Na<sub>2</sub>S·5H<sub>2</sub>O [Cmcm] by ML-r²SCAN -> optical dielectric constant 2.52
FAgO [P4/nmm] by ML-r²SCAN -> optical dielectric constant 4.93
SiGe3As4O12 [C2/c] by ML-r²SCAN -> high-frequency dielectric constant ε<sub>∞</sub> (r2SCAN) 3.28
erbium hydroxide [P6<sub>3</sub>/m] by ML-r²SCAN -> optical dielectric constant 3.17
CdRb<sub>2</sub>CsH<sub>5</sub> [I4/mcm] by ML-HSE -> optical dielectric constant 2.94
La<sub>5</sub>Ti<sub>4</sub>NiP<sub>2</sub>Pb<sub>2</sub>O<sub>23</sub> [P2<sub>1</sub>/c] by ML-r²SCAN+U and HSE06 -> optical dielectric constant 4.46
BeLi<sub>2</sub>I<sub>4</sub> [Pnma] by ML-r²SCAN -> high-frequency dielectric constant ε<sub>∞</sub> (r2SCAN) 3.84
TiCr<sub>2</sub>BaO<sub>6</sub> [Cmcm] by ML-r²SCAN -> optical dielectric constant 4.37
GaInB<sub>2</sub>O<sub>6</sub> [C2/c] by ML-HSE -> optical dielectric constant 3.44
B3GaSb4 [I-42m] by ML-r²SCAN -> high-frequency dielectric constant ε<sub>∞</sub> (r2SCAN) 14.1
ScTmSe<sub>3</sub> [R-3] by ML-HSE -> optical dielectric constant 7.06
BiCuF5 [C2/c] by ML-HSE -> optical dielectric constant 2.62